Compound  Space group  System  Functional  Remark  Result
orthorhombic TaTi$_{9}$Ni$_{10}$Ir$_{6}$  Cmmm  -  ML-r2SCAN  -  plasma frequency 2.66 eV
Cr  Im-3m  dilute Sn solute  ML-r2SCAN  -  heat of solution from its element 1.06 eV
Y$_{3}$Sb/HfSiO$_{4}$ stack  -  -  ML-r2SCAN  a learned potential made the glass; this method failed a lab check  effective work function 3.65 eV
tetragonal MgInAlS$_{4}$  I$\bar{4}$  -  ML-HSE06  -  electronic permittivity 4.45
NdHg(100) (Pm$\bar{3}$m)/SrTiO$_{3}$(110) (Pm$\bar{3}$m), fit 3  -  -  ML-r²SCAN+rVV10 with HSE06 band edges  this method failed a lab check; 4f levels left out  electron barrier 0.04 eV
YSn2TaN4  Pbca  -  ML-r2SCAN  -  mean lattice thermal conductivity with one isotope of each element at 300 K by the Boltzmann equation in r2SCAN 4.7 W/(m K)
triclinic C$_{14}$H$_{5}$AsO$_{5}$S$_{2}$W  P$\bar{1}$  -  ML-HSE06  -  electronic permittivity 3.68
P-6m2 MoP(10-11) on Pm-3m LaMg(110), fit 2  -  -  ML-r²SCAN+rVV10  this method failed a lab check  work of separation 2.89 J/m²
a-Ge$_{0.28}$Te$_{0.49}$Se$_{0.23}$  -  -  ML-r2SCAN  a learned potential made the glass  static dielectric constant 18.4
a-SiO$_{2}$/(B,Tm)O$_{x}$/a-HfO$_{2}$ (B:Tm = 50:50 in the interlayer)  -  -  ML-r2SCAN  a learned potential made the glass; this method failed a lab check; the HfO2 is largely crystalline  threshold shift -0.191 V
tetragonal Ni$_{12}$Al$_{3}$Ge  P4/mmm  -  ML-r2SCAN  -  formation energy -0.37 eV/atom
orthorhombic yttrium oxycyanamide  Immm  -  ML-r2SCAN  without LO-TO splitting  highest zone-center phonon frequency 2278 cm-1
In$_{0.3125}$Ga$_{0.6875}$As$_{0.75}$Sb$_{0.25}$/Hg$_{0.125}$Mg$_{0.875}$Se heterojunction, coherently strained to (001)-oriented ZnSe  -  -  ML-HSE06 + spin-orbit coupling  this method failed a lab check  hole barrier from the first layer into the second 1.80 eV
monoclinic iron antimonate  P2/c  -  ML-r²SCANh  -  static dielectric constant 15.2
In0.5Ga0.5P/InP on InP(001)  -  -  ML-HSE06 + spin-orbit coupling  this method failed a lab check  electron barrier from the first layer into the second -0.18 eV
CaTeSe2O2  I41/amd  (100) surface, from the bulk band edges  ML-r2SCAN  -  ionization energy 5.58 eV
hexagonal LaSn$_{2}$As$_{6}$Rh$_{15}$  P$\bar{6}$m2  -  ML-r2SCAN  -  bulk modulus 198 GPa
TiNi$_{2}$Ga on Si(100), with N segregation  -  -  ML-r2SCAN  -  interface energy 0.22 J/m²
a-ErO₀.₉₁N₀.₃₉/GaN insulator-semiconductor interface  -  -  ML-r²SCAN with hybrid band edges  a learned potential made the glass; this method failed a lab check; 4f levels left out  electron barrier 0.82 eV
a-Hf$_{0.47}$Si$_{0.44}$Ta$_{0.09}$O$_{2.045}$  -  -  ML-r2SCAN  a learned potential made the glass  static dielectric constant 10.0
orthorhombic Ti$_{3}$In  Cmcm  -  ML-PBEsol  -  bulk modulus 115 GPa
hexagonal Sc$_{3}$RhGa$_{3}$Sn$_{2}$  P$\bar{6}$2m  -  ML-r2SCAN  -  plasma frequency 2.97 eV
monoclinic Bi$_{3}$AsS$_{6}$  P2$_{1}$/m  -  ML-r2SCAN  -  predicted band gap 0.99 eV
Sb on H-terminated diamond(110)  -  -  ML-r2SCAN  -  interface energy -0.46 J/m²
monoclinic Lu$_{2}$Mo$_{4}$O$_{15}$  P2$_{1}$/c  (001) slab  ML-r²SCAN+U  -  ionization energy 8.64 eV
Rh  Fm-3m  dilute Ru solute  ML-r2SCAN  -  heat of solution from its element 0.11 eV
rhombohedral Co$_{2}$Ge$_{3}$S$_{3}$  R$\bar{3}$  (8$\bar{3}$$\bar{5}$2) slab  ML-r2SCAN  -  ionization energy 5.02 eV
Ti$_{2}$CCl$_{2}$/1L PtTe$_{2}$ contact  -  -  ML-r²SCAN+rVV10  -  unrelaxed work of separation 0.22 J/m²
orthorhombic Ti$_{2}$Si$_{2}$SeS  Pmma  -  ML-r2SCAN  -  formation energy -0.99 eV/atom
MgLaMnTaO6  P21  -  ML-r²SCAN+U  -  shear modulus 73 GPa
triclinic Cu$_{6}$B$_{12}$O$_{25}$  P1  -  ML-r²SCAN+U, with HSE06's ε∞  -  static dielectric constant 8.2
1L MoSe$_{2}$ channel with a La$_{0.8}$Si$_{0.2}$O$_{1.6}$ dielectric  -  -  ML-r²SCAN with hybrid band edges  a learned potential made the glass; this method failed a lab check  electron barrier 3.39 eV